All results below come from a machine-learned surrogate that estimates what the named method would give; none is a calculation or measurement. Some random noise has been added.

For Ru at an interstitial site adjacent to a Sn-for-Si substitution in zinc-blende SiGe (ordered alloy), the binding energy (positive = bound) for neutral pair from neutral constituents expected from surrogate hybrid DFT (HSE06) is 0.4 eV.
As for the Sr-H pair (Sr_Si–H_i) in zinc blende SiGe (long-range-ordered alloy), the binding energy (> 0 is attractive) for neutral pair from neutral constituents with surrogate hybrid DFT (HSE06) comes out at about 2.7 eV.
The table lists the surrogate DFT (r2SCAN) segregation energy per dopant atom for Ge occupying one Si site in the interfacial region of W5Si3/Si(111) (remark: an idealized interface) as -0.11 eV.
The short answer is that the surrogate DFT (r2SCAN) minimum segregation energy (interface minus semiconductor interior, at the most favourable site) for the O_i defect at an interface site in the Er (hcp)/Si(100) stack (remark: an idealized interface) is -3.8 eV.
Within the surrogate DFT (r2SCAN) approximation, the segregation energy per dopant atom for the Al_i defect at the plane of contact between La5Si3 (relaxed from COD 1531377) and Ge(100) (remark: an idealized interface) takes the value -3.7 eV.
For a system consisting of the Cd–Cl complex (Cd_Al–Cl_O) in theta-aluminum oxide, the surrogate hybrid DFT (HSE06) binding energy (positive if they attract) (between neutral defects) is 5.7 eV.
